Surrogate-model predictions

| compound | case | method | remark | energy of the +4/+2 transition above the valence band top [eV] |
|---|---|---|---|---|
| monoclinic HfO2 | single As atom replacing O with Cu at a site normally held by Hf as its nearest neighbour | ML-HSE06 | shallow levels aren't counted | 1.75 |